Estimates, from a fitted model

Table. ML-estimated volume modulus [GPa].
Nd₀.₃₁Ba₀.₆₉MnO₃ 140
Ba2C (R-3m) 19
GaVFe 160
tetragonal ReIrO₄ (P4₂/mnm) 290
Hf0.8NZr0.2 250
Ce0.8C0.2O0.96 120
Ir5Si4 250
Bi₂CoO₄ 57
FeI 22
SmEuO3 140
Cr₃Ho₂Se₃Br₉ 25
ZnTe0.96Se0.04 51
Pt₄₉Sm₂₅P₃₃ 160
trigonal YCsF₄ (P3₂) 37
Pd2Cl6O (P21/c) 17
Mn2Cr3C 170
Nd3N 57
monoclinic CoH₂AsO₅ (C2/c) 65
Al2Si0.935O4.408F1.8H0.2 160
Cd₄Cr₂ZnTeSe₇ 53
SnLa₄B₃Sb₈ 66
Ba₀.₉₆Sr₀.₀₄O 74
Ta₃LuLiO₆F₇ 90
HgKAs₃O₉ 54
CuRbBr₃ 15
Tb₅Si₁.₃₁Ge₂.₆₉ 78
Dy2ZnB8O16 150
Ni₂Mo₃C₀.₇N₀.₃ 330
CsGaGeS3 19
CuH₆ 11
In3SbSe4 31
Rb₂Na₃H₇Pd 18